Machine-learning estimates, not calculations

| compound | space group | case | theory | defect-pair binding energy for Li_Hf(-1) + Y_Hf(-1) → Li_Hf–Y_Hf(-2) [eV] |
|---|---|---|---|---|
| monoclinic HfO2 | P21/c | lithium replacing a hafnium atom next to an Y_Hf substitution | ML-predicted HSE06 | 0.31 |